Estimates for ideal, clean interfaces

W(110) on top of rock salt-type KBr(110) | ML-predicted r2SCAN+rVV10 (remark: this method failed a lab check: a work of adhesion's change between two substrates) | interface separation energy: 0.58 J/m2
LaZn(111) [Pm-3m]/WN(10-10) [P-6m2] | ML-predicted r2SCAN+rVV10 | work of separation per unit area: 2.26 J/m2
ThTe(111) [Pm-3m]/TiIr3(100) [Pm-3m] | ML-predicted r2SCAN+rVV10 | work of separation per unit area: 4.05 J/m2
V3S(101) [I-42m]/ZnSnAs2(110) [I-42d] | ML-predicted r2SCAN+rVV10 (remark: this method failed a lab check: work of separation) | work of separation per unit area: 2.32 J/m2
Co(0001) [P6_3/mmc]/ZnCl2(010) [Pna2_1] | ML-predicted r2SCAN+rVV10 (remark: this method failed a lab check: work of separation) | work of separation per unit area: 0.96 J/m2
RbSmS2(0001) [R-3m]/CsS(101) [Immm] | ML-predicted r2SCAN+rVV10 | work of separation per unit area: 0.49 J/m2
P6/mmm ZrB2(11-20) on Cmcm HfGe2(010) | ML-predicted r2SCAN+rVV10 | work of separation per unit area: 3.25 J/m2
Pb(111) on top of β-YF3-type YF3(001) | ML-predicted r2SCAN+rVV10 (remark: this method failed a lab check: a work of adhesion's change between two substrates) | interface separation energy: 0.39 J/m2
Pr2O3(0001) [P-3m1]/LiF(100) [Fm-3m] | ML-predicted r2SCAN+rVV10 | work of separation per unit area: 0.63 J/m2
TiAl(110) [P4/mmm]/MnSb(10-10) [P6_3/mmc] | ML-predicted r2SCAN+rVV10 | work of separation per unit area: 2.16 J/m2
Pt(100) [Fm-3m]/WB(001) [I4_1/amd] | ML-predicted r2SCAN+rVV10 | work of separation per unit area: 4.8 J/m2
ScSb(100) [Fm-3m]/Tm(0001) [P6_3/mmc] | ML-predicted r2SCAN+rVV10 | work of separation per unit area: 2.12 J/m2
TaO2(110) [P4_2/mnm]/Li2Se(110) [Fm-3m] | ML-predicted r2SCAN+rVV10 (remark: this method failed a lab check: work of separation) | work of separation per unit area: 0.81 J/m2
ThOSe(001) [P4/nmm]/Sb2S3(100) [Pnma] | ML-predicted r2SCAN+rVV10 | work of separation per unit area: 0.22 J/m2
DyH2(111) [Fm-3m]/Cu2CdGeTe4(001) [I-42m] | ML-predicted r2SCAN+rVV10 (remark: this method failed a lab check: work of separation) | work of separation per unit area: 1.15 J/m2
Ti2N(110) [P4_2/mnm]/TlBiS2(0001) [R-3m] | ML-predicted r2SCAN+rVV10 (remark: this method failed a lab check: work of separation) | work of separation per unit area: 1.78 J/m2